Calculated results with some random noise added

At the approximate HSE06 level, the Mg_Ga-Sc_Ga complex in wurtzite GaN shows a binding energy for E_F pinned at mid-gap of -0.03 eV.
According to approximate HSE06, the Ca_Y-N_O complex in bixbyite Y2O3 has an energy lowering upon pairing, Ca_Y(-1) + N_O(+2) → Ca_Y–N_O(+1) of 0.63 eV.
At the approximate HSE06 level, the Zr_Sc-V_O pair in bixbyite Sc2O3 shows a binding energy (positive if they attract) (Zr_Sc(+1) + v_O(+2) → Zr_Sc–v_O(+3)) of -0.97 eV.
According to approximate HSE06, substitutional F on the O sublattice beside a F atom occupying an O site in quartz-type GeO2 has a complex binding energy with E_F at the conduction band's bottom of -0.53 eV.
According to approximate HSE06, an interstitial H atom immediately neighbouring F occupying one O site in corundum (Al2O3) has an energy lowering upon pairing, F_O(+1) + H_i(+1) → F_O–H_i(+2) of -0.16 eV.
At the approximate HSE06 level, a nearest-neighbor pair of Si substituting for Hf and Nb substituting for Hf in monoclinic HfO2 (remark: some electrons of Si_Hf(-2) may be the host's own) shows a binding energy associated with Nb_Hf(-1) + Si_Hf(-2) → Nb_Hf–Si_Hf(-3) of -0.2 eV.
According to approximate HSE06, O on Se's site next to Re on W's site in 2H-WSe2 (remark: the donor level of Re_W is probably too deep) has a pair binding energy (O_Se(0) + Re_W(0) → O_Se–Re_W(0)) of -0.16 eV.
At the approximate HSE06 level, tantalum at a zirconium site beside magnesium substituting for zirconium in monoclinic ZrO2 shows a binding energy (positive if they attract) (Fermi level at the conduction band's bottom) of 0.11 eV.
At the approximate HSE06 level, a F_i interstitial beside S at a C site in 4H-SiC shows a binding energy (positive if they attract) (S_C(+2) + F_i(+1) → S_C–F_i(+3)) of -0.58 eV.
According to approximate HSE06, interstitial F beside substitutional Sn on the Ge sublattice in germanium has a (+1/-1) level measured from the valence band maximum of 0.29 eV.
According to approximate HSE06, Al on the Mg site paired with Ti replacing a Mg atom in rock-salt MgO has a position of the +2/+1 level above the VBM of 4.12 eV.
At the approximate HSE06 level, Sn on the In sublattice with Si occupying one In site as its nearest neighbour in zinc-blende InP shows a binding energy (positive if they attract) (between neutral defects) of 0.07 eV.
At the approximate HSE06 level, As at a site normally held by Si and an extra H atom between lattice sites on neighbouring sites in α-quartz SiO2 shows a binding energy associated with As_Si(-1) + H_i(+1) → As_Si–H_i(0) of 3.19 eV.
At the approximate HSE06 level, Al on Zn's site next to Al on Zn's site in zinc-blende ZnS shows a thermodynamic +2/0 level above the valence band of 2.92 eV.
At the approximate HSE06 level, a complex of N on the O sublattice and a single In vacancy at nearest-neighbour separation in InGaZnO4 (P2/m) (an ordered alloy) (remark: N_O–v_In(+2) may not be converged; the host may rearrange around N_O(+2); the host may rearrange around v_In(0)) shows a binding energy (attraction positive) for N_O(+2) + v_In(0) → N_O–v_In(+2) of 5.46 eV.
At the approximate HSE06 level, vacancy-assisted Ge on Ti sites (with V_Ti) carrying total charge -4 in TiO2 (anatase) (remark: The r2SCAN search in 96 sites also met a path whose top is at only about 2.0 eV) shows a hopping barrier for long-range diffusion (within the (1 0 -1) plane) of 1.99 eV.
According to approximate HSE06, Ga on Hf's site next to Sr on Hf's site in Hf0.5Zr0.5O2 in hafnia's polar orthorhombic form, with Hf and Zr in alternate (001) planes (remark: the host may rearrange around Ga_Hf–Sr_Hf(-1)) has a -1/-3 thermodynamic level below the CBM of 3.6 eV.
At the approximate HSE06 level, O substituting for N paired with interstitial H in sinoite (Si2N2O) (remark: the host may rearrange around O_N–H_i(-2)) shows a transition level above valence band (0/-2) of 5.85 eV.
According to approximate HSE06, a nearest-neighbor pair of a Se atom occupying a Si site and Pt on the Si site in silicon has a position of the +1/0 level above the VBM of 0.78 eV.
According to approximate r2SCAN, the interstitial Mg atom with charge +2 in SnO (tetragonal) (remark: r2SCAN's barrier changed by +0.50 eV from the smaller supercell to the larger, so it may not be converged in the cell's size) has a hopping barrier for long-range diffusion (in all three dimensions) of 1.28 eV.
According to approximate HSE06, the P_Te-V_Zn complex in ZnTe (F-43m) (remark: P_Te–v_Zn can rearrange into a lower defect) has a pair binding energy at total charge -3 of -1.27 eV.
At the approximate HSE06 level, the +2 state of Zr_i in In0.5Ga0.5As, with In and Ga in alternate (001) planes (the real alloy is mostly random) shows a migration enthalpy (within the (0 0 1) plane) of 1.04 eV.
According to approximate HSE06, the Ca_Al-V_N complex in wurtzite AlN (P63mc) has a transition level below conduction band (+1/0) of 3.74 eV.
According to approximate HSE06, substitutional Ti on the Hf site as a nearest neighbour of N at a site normally held by O in HfSiO4 (I41/amd) (remark: N_O–Ti_Hf(+4) may not be converged; the host may rearrange around N_O–Ti_Hf(+4)) has a transition level above valence band (+4/+3) of 0.53 eV.
According to approximate HSE06, S at a site normally held by As paired with Si on the Ga sublattice at nearest-neighbour distance in zinc-blende GaAs has a complex binding energy, S_As(+1) + Si_Ga(+1) + e⁻ → S_As–Si_Ga(+1) of -0.2 eV.
At the approximate HSE06 level, Fe atom at an interstitial site in the +3 charge state in Ga2O3 (C2/m) (β-phase, unpaired electrons: 5) shows a long-range migration barrier (along [0 1 0]) of 0.61 eV.
At the approximate r2SCAN level, the 0 state of Zn atom at an interstitial site in BN (zinc-blende) (remark: At the highest saddle the closed shell isn't the lowest electronic state) shows an energy barrier for diffusion (excluding formation) (in all three dimensions) of 4.3 eV.
According to approximate HSE06, a Be vacancy next to a V_Be vacancy in wurtzite BeO (P63mc) (remark: v_Be–v_Be(-3) may not be converged; v_Be–v_Be(-4) may not be converged; v_Be–v_Be can rearrange into a lower defect) has a ε(-3/-4) above the valence band maximum of 4.57 eV.